Estimated by a model fitted to DFT

h-BN (P63/mmc), Zr in place of one B atom beside W replacing a B atom / ML-predicted HSE06 (remark: shallow levels aren't counted) / ε(+4/+3) − E_V 0.25 eV
theta-Al2O3, complex of In at an Al site and an extra, interstitial Cl atom / estimated HSE06 (remark: shallow levels aren't counted) / +2/+1 ionization level above the VBM 0.26 eV
4H-SiC (P63mc), Be at a site normally held by C paired with N occupying one C site at nearest-neighbour distance / surrogate HSE06 (remark: shallow levels aren't counted) / (0/-1) level measured from the valence band maximum 1.1 eV
wurtzite AlN, Li-on-Al substitution next to Ta at a site normally held by Al / ML-estimated HSE06 (remark: shallow levels aren't counted) / energy of the +1/0 transition above the valence band top 0.89 eV
C (Fd-3m), Se_C-Co_i pair / ML-HSE06 (remark: shallow levels aren't counted) / transition level above valence band (+3/+2) 1.03 eV
wurtzite GaN (P63mc), Hf_Ga-N_i complex / ML-estimated HSE06 (remark: shallow levels aren't counted) / (+2/+1) level measured from the valence band maximum 0.93 eV
polar orthorhombic HfO2, La on the Hf site next to a vacancy on the Hf site / estimated HSE06 (remark: shallow levels aren't counted) / -2/-3 ionization level above the VBM 1.99 eV
zinc-blende GaAs, complex of magnesium on the gallium site and a chromium interstitial / surrogate HSE06 (remark: shallow levels aren't counted) / energy of the +1/0 transition above the valence band top 0.48 eV
anatase TiO2 (I41/amd), Mo replacing a Ti atom next to a Li_i interstitial / estimated HSE06 (remark: shallow levels aren't counted) / E(+3/+2) − E_VBM 2.86 eV
hexagonal La2O3, complex of substitutional Ta on the La site and a single Mn atom replacing La at nearest-neighbour separation / ML-HSE06 (remark: shallow levels aren't counted) / 0/-1 level, VBM-referenced 4.49 eV
monoclinic ZrO2, Mn_Zr substitutional defect next to one La atom in place of a host Zr atom / surrogate HSE06 (remark: shallow levels aren't counted) / location of ε(+3/+2) above the valence band edge 0.07 eV
β-Ga2O3, complex of molybdenum at a gallium site and titanium replacing a gallium atom / surrogate HSE06 (remark: shallow levels aren't counted) / E(+3/+2) − E_VBM 1.69 eV
zinc-blende BAs, 1NN complex of the N_As substitutional defect with a vacancy left by a missing As atom / ML-estimated HSE06 (remark: shallow levels aren't counted) / (0/-1) level measured from the valence band maximum 1.14 eV
hafnium(IV) silicate (I4_1/amd, tetragonal), complex of La incorporated on the Hf sublattice and vanadium in an interstitial position / estimated HSE06 hybrid DFT (remark: shallow levels aren't counted) / transition level ε(0/-) measured from the VBM 5.33 eV
bixbyite In2O3, 1NN complex of Be occupying one In site with substitutional As on the O site / ML-estimated HSE06 (remark: shallow levels aren't counted) / (+5/+4) level measured from the valence band maximum 0.51 eV
zinc-blende InP, complex of substitutional Cu on the In sublattice and an extra, interstitial Fe atom / estimated HSE06 (remark: shallow levels aren't counted) / location of ε(0/-1) above the valence band edge 0.9 eV
rutile SnO2 (P42/mnm), nearest-neighbor pair of a Fe atom at an interstitial site and Ge at a Sn site / ML-HSE06 (remark: shallow levels aren't counted) / transition level above valence band (+2/+1) 2 eV
In0.5Ga0.5As, with In and Ga in alternate (001) planes (the real alloy is mostly random), Cu_i defect in the first coordination shell of S occupying one As site / estimated HSE06 (remark: shallow levels aren't counted) / ε(+2/0) above the valence band maximum 0.54 eV
2H-WS2 (P63/mmc), Cl on the S site next to an Y_W substitution / surrogate HSE06 (remark: shallow levels aren't counted) / E(0/-1) − E_VBM 0.28 eV
alpha-quartz SiO2 (P3221), B on Si's site next to interstitial Cu / ML-predicted HSE06 (remark: shallow levels aren't counted) / (0/-2) level measured from the valence band maximum 6.86 eV
alpha-quartz GeO2 (P3121), Be on Ge's site next to N on O's site / ML-predicted HSE06 (remark: shallow levels aren't counted) / +2/+1 level relative to the VBM 1.49 eV
InGaZnO4 (P2/m), Ca on the In site paired with Y replacing an In atom, an ordered alloy / ML-predicted HSE06 (remark: shallow levels aren't counted) / transition level for 0/-1 relative to the VBM 0.51 eV